crystal  symmetry  functional  spin-splitting strength α in the conduction band [eV Å]
BaSnP2  R-3  ML-r2SCAN+SOC  0.0000
Li3GaO3  R-3  ML-r2SCAN+SOC  0.0000
Cs2ThW3O12  R-3m  ML-r2SCAN+SOC  0.0000
Ca6SnGe3Se10  P1  ML-r2SCAN+SOC  0.3801
BiSCl  Pnma  ML-r2SCAN+SOC  0.0000
GeCa2CdTe4  Cmcm  ML-r2SCAN+SOC  0.0000
BaLu6Si7O24  P21/m  ML-r2SCAN+SOC  0.0000
Cs3TcN3  C2/m  ML-r2SCAN+SOC  0.0000
Cs2RbLaF6  P21/c  ML-r2SCAN+SOC  0.0000
BaNaCdSb3  Pc  ML-r2SCAN+SOC  0.4089
Rb6In6GaAs6P3  P21/c  ML-r2SCAN+SOC  0.0000
C18H17ClO4  P-1  ML-r2SCAN+SOC  0.0000